Surrogate-model predictions

At the ML-predicted HSE06 level, an interstitial Co atom directly beside a vacancy on the O sublattice in rutile GeO2 (remark: shallow levels aren't counted) shows a ε(+5/+4) referenced to the valence band edge of 0.04 eV.
At the surrogate HSE06 level, an extra, interstitial F atom paired with a H interstitial in β-Ga2O3 shows a charge-conserving binding energy for F_i(-1) + H_i(+1) → F_i–H_i(0) of 0.97 eV.
According to ML-estimated HSE06, a complex of a lithium atom at an interstitial site and a nickel interstitial in hexagonal La2O3 (remark: shallow levels aren't counted) has a -2/-3 level, VBM-referenced of 5.25 eV.
At the ML-DFT-HSE06 level, In on C's site next to vanadium (V, which isn't a vacancy) on Si's site in 4H-SiC (space group P63mc) shows an E$_{bind}$ (neutral defects, energy released on pairing) of 1.59 eV.
At the ML-estimated HSE06 level, the Ba-on-Hf substitution paired with La on the Hf sublattice at nearest-neighbour distance in monoclinic HfO2 (space group P21/c) (remark: shallow levels aren't counted) shows a 0/-1 thermodynamic level below the CBM of 4.76 eV.
At the ML-predicted HSE06 level, a single Fe interstitial as a nearest neighbour of a single Zn atom replacing Ga in InGaZnO4 (space group P2/m) (an ordered alloy) (remark: shallow levels aren't counted) shows a +3/+2 charge-state transition energy above the VBM of 0.39 eV.
At the ML-HSE06 level, the 1NN complex of the Sc-on-Zr substitution with La substituting for Hf in HfZrO4 (space group Pc) (an ordered alloy) shows a neutral binding energy of 0.96 eV.
According to estimated HSE06, the nearest-neighbour pair of substitutional Cl on the O site and interstitial Li in B4 ZnO has a charge-conserving binding energy for Cl_O(+1) + Li_i(+1) → Cl_O–Li_i(+2) of -0.43 eV.
According to estimated HSE06, the nearest-neighbour configuration of one Cu atom in place of a host Zr atom and P substituting for Si in zircon, ZrSiO4 has a binding energy (positive if they attract) (Cu_Zr(0) + P_Si(+1) → Cu_Zr–P_Si(+1)) of 0.43 eV.
According to ML-predicted HSE06, the In_Zr-Y_Zr complex in m-ZrO2 (remark: shallow levels aren't counted) has a 0/-2 charge-state transition energy above the VBM of 1.17 eV.
At the ML-r2SCAN level, Al atom at an interstitial site carrying total charge +1 in In2O3 (bixbyite) shows a migration barrier of 1.48 eV.
According to ML-estimated HSE06, the B_Al-Zn_Al complex in alpha-Al2O3 (space group R-3c) has a binding energy (positive if they attract) (Fermi level at mid-gap) of 0.21 eV.